Machine-learning estimates, not calculations

According to surrogate HSE06, the Hf_Al-Mn_Al complex in wurtzite AlN has a binding energy (positive if they attract) (Hf_Al(+1) + Mn_Al(+1) → Hf_Al–Mn_Al(+2)) of -0.36 eV.
According to ML-predicted HSE06, Sc on Si's site next to Sn on C's site in 4H-SiC has an energy lowering upon pairing, Sc_Si(-1) + Sn_C(0) → Sc_Si–Sn_C(-1) of 0.02 eV.
At the surrogate HSE06 level, Ca on Hf's site next to interstitial Be in monoclinic HfO2 (P21/c) shows a binding energy with the Fermi level at mid-gap of 1.49 eV.
At the surrogate HSE06 level, the first-neighbour pair formed by the Sn_Zn substitutional defect and an interstitial Li atom in crystalline InGaZnO4, with Ga and Zn ordered in rows (remark: shallow levels aren't counted) shows a ε(+3/+1) − E_V of 2.69 eV.
According to ML-estimated r2SCAN, diffusing B interstitials with charge 0 in GaSb (F-43m) (zinc-blende) has a migration barrier of 0.68 eV.
According to ML-HSE06, a single C atom replacing Zn in the first coordination shell of the Ta-on-Zn substitution in ZnTe (F-43m) has a binding energy at E_F = the conduction band's bottom of 0.05 eV.
According to estimated HSE06, N substituting for O in the first coordination shell of substitutional Sn on the Zn site in wurtzite ZnO has an energy gain upon N_O(-1) + Sn_Zn(+2) → N_O–Sn_Zn(+1) of 1.81 eV.
At the ML-estimated HSE06 level, Nb on the Sc site paired with Nb at a Sc site in bixbyite Sc2O3 shows an energy lowering upon pairing, Nb_Sc(+1) + Nb_Sc(+2) → Nb_Sc–Nb_Sc(+3) of -0.24 eV.
According to ML-HSE06, Na on In's site next to Zn on In's site in bixbyite In2O3 (Ia-3) has a binding energy (positive if they attract) (Na_In(-1) + Zn_In(0) → Na_In–Zn_In(-1)) of 1.12 eV.
At the ML-HSE06 level, Y occupying one B site with a single Li interstitial as its nearest neighbour in cubic BAs shows a binding energy with the Fermi level at the valence band's top of 0.43 eV.
According to estimated HSE06, the 1NN complex of the Hf_Al substitutional defect with an extra Mn atom between lattice sites in α-Al2O3 has a binding energy, neutral complex from neutral partners of 1.4 eV.
At the ML-predicted HSE06 level, the 1NN complex of a single Sb atom replacing Ge with Lu at a site normally held by Ge in SiGe, ordered as zinc blende (the real alloy is random) (remark: shallow levels aren't counted) shows a transition level above valence band (+1/0) of 0.04 eV.
According to surrogate HSE06, the nearest-neighbour pair of a single C atom replacing O and substitutional Ba on the Si site in α-quartz SiO2 has an equilibrium binding energy at the valence band's top of 5.74 eV.
At the ML-predicted HSE06 level, an oxygen atom occupying a nitrogen site paired with a tellurium atom occupying a nitrogen site in Si2N2O (Cmc21) shows a binding energy (positive if they attract) (O_N(+1) + Te_N(+1) → O_N–Te_N(+2)) of -0.39 eV.
At the ML-estimated r2SCAN level, interstitial Te atoms, q = +6 in GeO2 (α-quartz) shows an activation energy for migration of 2.19 eV.
According to ML-HSE06, substitutional lanthanum on the hafnium sublattice next to an oxygen atom occupying a hafnium site in Hf0.5Zr0.5O2 in hafnia's polar orthorhombic form, with Hf and Zr in alternate (001) planes has a binding energy (positive if they attract) (La_Hf(-1) + O_Hf(+2) → La_Hf–O_Hf(+1)) of 1.17 eV.